Surrogate-model predictions

{"compound": "cubic Mo3Si (100) on cubic SiC2N4 (100)", "method": "ML-estimated r²SCAN+rVV10", "remark": "this method failed a lab check: work of separation", "separation work [J/m^2]": 1.99}
{"compound": "K (110)/rhombohedral trifluoride-structured AlF3 (01−12) interface", "method": "ML-estimated r²SCAN+rVV10", "remark": "this method failed a lab check: a work of adhesion's change between two substrates", "ideal work of separation (W_sep) [J/m^2]": 0.6}
{"compound": "hexagonal Ti (0001) on orthorhombic Ni2Ge (101)", "method": "ML-estimated r²SCAN+rVV10", "separation work [J/m^2]": 4.48}
{"compound": "cubic YPt3 (110) on perovskite LaLuO3 (100)", "method": "ML-estimated r²SCAN+rVV10", "remark": "this method failed a lab check: work of separation", "separation work [J/m^2]": 2.34}
{"compound": "Fm-3m TiC(100) on I4/mmm Ca4Bi2O(001)", "method": "ML-estimated r²SCAN+rVV10", "remark": "this method failed a lab check: work of separation", "separation work [J/m^2]": 0.75}
{"compound": "cubic ZrO2 (110) on rock-salt LiI (110)", "method": "ML-estimated r²SCAN+rVV10", "separation work [J/m^2]": 0.78}
{"compound": "AgMg (110)/fluorite-structured CaF2 (111) interface", "method": "ML-estimated r²SCAN+rVV10", "remark": "this method failed a lab check: a work of adhesion's change between two substrates", "ideal work of separation (W_sep) [J/m^2]": 0.56}
{"compound": "β-Ag2MoO4 (111) on trigonal ZrSe2 (0001)", "method": "ML-estimated r²SCAN+rVV10", "separation work [J/m^2]": 0.52}
{"compound": "bcc Ta (110) on orthorhombic ZnSb (001)", "method": "ML-estimated r²SCAN+rVV10", "remark": "this method failed a lab check: work of separation", "separation work [J/m^2]": 2.39}
{"compound": "Pm-3n Mo3Ge(100) on I4/m Ti5Se4(110)", "method": "ML-estimated r²SCAN+rVV10", "separation work [J/m^2]": 1.98}
{"compound": "CsCl-type SmRh (100) on orthorhombic PbCl2 (100)", "method": "ML-estimated r²SCAN+rVV10", "remark": "this method failed a lab check: work of separation", "separation work [J/m^2]": 1.81}
{"compound": "orthorhombic Zr3AlN (010) on tetragonal Cu2HgGeS4 (110)", "method": "ML-estimated r²SCAN+rVV10", "remark": "this method failed a lab check: work of separation", "separation work [J/m^2]": 3.49}
{"compound": "marcasite-type CuSe2 (010) on hexagonal GaS (0001)", "method": "ML-estimated r²SCAN+rVV10", "remark": "this method failed a lab check: work of separation", "separation work [J/m^2]": 0.22}
{"compound": "cubic YB12 (111) on α-Ti3AlC2 (0001)", "method": "ML-estimated r²SCAN+rVV10", "separation work [J/m^2]": 8.23}
{"compound": "tetragonal MoSi2 (001) on tetragonal SnO2 (100)", "method": "ML-estimated r²SCAN+rVV10", "remark": "this method failed a lab check: work of separation", "separation work [J/m^2]": 2.09}
{"compound": "Fm-3m TiN(100) on Pnnm In4Se3(010)", "method": "ML-estimated r²SCAN+rVV10", "remark": "this method failed a lab check: work of separation", "separation work [J/m^2]": 0.46}
{"compound": "B2 HoRh (111) on hexagonal CdSe (0001)A", "method": "ML-estimated r²SCAN+rVV10", "remark": "this method failed a lab check: work of separation", "separation work [J/m^2]": 2.04}
{"compound": "orthorhombic SrHfO3 (101) on cubic AlAs (100)", "method": "ML-estimated r²SCAN+rVV10", "separation work [J/m^2]": 1.99}
{"compound": "cubic CoSi2 (110) on cubic LaSn3 (110)", "method": "ML-estimated r²SCAN+rVV10", "separation work [J/m^2]": 1.96}
{"compound": "cubic TiIr3 (110) on hexagonal Re (0001)", "method": "ML-estimated r²SCAN+rVV10", "separation work [J/m^2]": 5.24}
{"compound": "CaCu5-type YCo5 (11-21) on orthorhombic BaPd (010)", "method": "ML-estimated r²SCAN+rVV10", "separation work [J/m^2]": 2}
{"compound": "R-3 Mo3Te4(01-12) on Fm-3m YN(100)", "method": "ML-estimated r²SCAN+rVV10", "remark": "this method failed a lab check: work of separation", "separation work [J/m^2]": 0.58}
{"compound": "Fddd TiGe2(010) on P63mc GaN(11-20)", "method": "ML-estimated r²SCAN+rVV10", "remark": "this method failed a lab check: work of separation", "separation work [J/m^2]": 1.57}
{"compound": "cubic RbGeI3 (100) on tetragonal Sr2TiO4 (001)", "method": "ML-estimated r²SCAN+rVV10", "separation work [J/m^2]": 0.41}
{"compound": "cubic LaCd (110) on tetragonal BaWO4 (001)", "method": "ML-estimated r²SCAN+rVV10", "remark": "this method failed a lab check: work of separation", "separation work [J/m^2]": 0.84}
{"compound": "bcc W (110) on fcc Th (100)", "method": "ML-estimated r²SCAN+rVV10", "separation work [J/m^2]": 3.56}
{"compound": "cubic RuAl (110) on zinc-blende BeTe (110)", "method": "ML-estimated r²SCAN+rVV10", "remark": "this method failed a lab check: work of separation", "separation work [J/m^2]": 1.58}
{"compound": "bcc Ta (100) on cubic Mg2Sn (110)", "method": "ML-estimated r²SCAN+rVV10", "remark": "this method failed a lab check: work of separation", "separation work [J/m^2]": 2.07}
{"compound": "cubic SrO (100) on PbFCl-type LaSF (001)", "method": "ML-estimated r²SCAN+rVV10", "separation work [J/m^2]": 0.43}
{"compound": "Pnma Nb2C(100) on I4/mmm Sr4As2O(001)", "method": "ML-estimated r²SCAN+rVV10", "remark": "this method failed a lab check: work of separation", "separation work [J/m^2]": 2.2}
{"compound": "fcc Ag (110) on cubic HfPdSn (100)", "method": "ML-estimated r²SCAN+rVV10", "remark": "this method failed a lab check: work of separation", "separation work [J/m^2]": 2.08}
{"compound": "trigonal Ag2F (10-10) on fcc Au (100)", "method": "ML-estimated r²SCAN+rVV10", "separation work [J/m^2]": 1.79}